A fitted model's guesses for materials that may not exist (not simulated directly)

| Formula | Theory | Remark | Work of interfacial separation [J/m^2] |
|---|---|---|---|
| trigonal GeO<sub>2</sub>(01-11)/Te<sub>2</sub>O<sub>5</sub>(001) | ML-r2SCAN+rVV10 | this method failed a lab check | 1.65 |